However they are worded, all statements below give machine-learned estimates of the named method's results, not calculations or measurements. Some random noise has been added.

For reference, the surrogate HSE06 cumulative binding energy for a vacant site bordered by two Be and one Se in substitutional positions in silicon-I (remark: all defects neutral) is 5.9 eV.
This section concerns an interface holding 8.7e14 atoms/cm² of H between Cd (0001) and B-terminated ZrB<sub>2</sub> (0001) (remark: not checked against measurements), whose relaxed interfacial work of separation in surrogate r2SCAN is 0.4 J/m^2.
For the relaxed interfacial work of separation of RuAl (110) on IrO<sub>2</sub> (110) with 6.7e14 atoms/cm² of H where the two meet (remark: this method has passed no lab check, and failed one on pairs that react), surrogate r²SCAN+rVV10 yields 2.0 J/m^2.
For the relaxed work of separation (impurity left on the energetically preferred surface) of Ta (110) deposited over a sheet density of 7.5e14 S atoms per cm² on AlN (11-20) (remark: this method failed its lab check), surrogate r²SCAN+rVV10 yields 0.7 J/m^2.
For the V<sub>3</sub>Ge (relaxed from COD 1538974)/Si (100) interface with C at a site normally held by Si (remark: an idealized interface), the segregation energy (final minus initial energy as the dopant leaves the semiconductor interior for the best interface site) at the surrogate r2SCAN level of theory is about -1.6 eV.
The surrogate HSE06 prediction for the binding energy Eb for neutral defects (energy released on pairing) of a pair made of Pd in an interstitial position and a Be substitutional (Pd_i–Be_Ge) in α-Ge is 1.69 eV.
What does surrogate r2SCAN give for the relaxed work of adhesion of MoC (10-11) covered first with O at an areal density of 7.3 nm^-2 and then with In (101) (remark: not checked against measurements)? 0.7 J/m^2.
Note on the Bi-Ta pair (BiN–TaAl) in aluminum nitride: Eb (positive if bound) for neutral pair from neutral constituents with surrogate HSE06 is about 0.0 eV.
For an interface between Ti<sub>2</sub>In<sub>5</sub> and Si (111) containing the Pt interstitial (remark: an idealized interface), the minimum segregation energy (interface minus semiconductor interior, at the most favourable site) expected from surrogate r2SCAN is -2.5 eV.
In surrogate r2SCAN, the interface segregation energy (referenced to the dopant inside the semiconductor, negative if the best interface site attracts it) associated with an interstitial Ru atom at an interface site in the Ag/Ge (100) stack (remark: an idealized interface) is -1.6 eV.
At the surrogate HSE06 level, the interstitial trapping energy for the Co interstitial bound to a single C3V defect in diamond-cubic Ge (Fd-3m) (remark: all defects neutral) is 3.0 eV.
The surrogate r²SCAN+rVV10 number for the work of separation of the Sn (100)/Pd<sub>2</sub>Si (11-21) interface after the addition of a sheet density of 7.5e14 B atoms per cm² (remark: this method has passed no lab check, and failed one on pairs that react) is 1.2 J/m^2.
The predicted relaxed work of separation (impurity left on the energetically preferred surface) for Pt (111) in contact with baddeleyite-type HfO<sub>2</sub> (-111) across an interface containing Zr impurities at 4.6e14 cm⁻² (remark: this method failed a lab check: a work of adhesion's change between two substrates), using surrogate r²SCAN+rVV10, is 2.0 J/m^2.
We report the surrogate HSE06 binding energy (neutral pair from neutral constituents, isolated defects minus complex) for a pair made of a substitutional Sr impurity and a substitutional Sr impurity in Ge as 2.2 eV.
Checked the surrogate r2SCAN interface segregation energy (lowest-energy interface site minus semiconductor bulk site) for an extra Cl atom between lattice sites located at the Si (100)/Al<sub>2</sub>Mg<sub>2</sub>O<sub>5</sub> boundary (remark: an idealized interface; a learned potential made the glass) and got about -4.77 eV.
Result for W (110) in contact with IrO<sub>2</sub> (100) across an interface containing a sheet density of 1.2e15 H atoms per cm² (remark: this method has passed no lab check, and failed one on pairs that react), surrogate r²SCAN+rVV10 level, separation energy per unit area (after relaxation, impurity kept on the side that minimizes the energy): about 3.4 J/m^2.
Going by surrogate r2SCAN, the interface segregation energy for an extra F atom between lattice sites at the interface between ScP and Si (100) (remark: an idealized interface) should be -3.13 eV.
